Estimates, from a fitted model

# ML-estimated volume modulus [GPa]; ML-estimated melting temperature T_m [kelvin]
Cr2 O12 Si3 Sr3 is 150 2100
BaCuF3 is 61 1100
B5 O9 Pb1 Rb1 is 43 1100
Li3RhF6 is 54 990
Mg0.91Fe0.09S (Fm-3m) is 75 1800
N1 P1 Te1 is 30 890
Mg0.5Fe0.5O is 150 2100
F2 is 4.0 78
Sr4OF6 (P63mc) is 73 1700
Ni0.49Fe0.483Ti0.0243La0.0027O is 170 1800
Ti2.92Si0.08S4 is 90 1700
Zn0.96Co0.04Te is 49 1400
Al2 Mo2 Si1 is 170 1900
Ti0.06Pd0.94 is 190 1600
F4 Fe2 S2 Sr1 is 55 1100
F6 Ga1 Ge1 is 22 790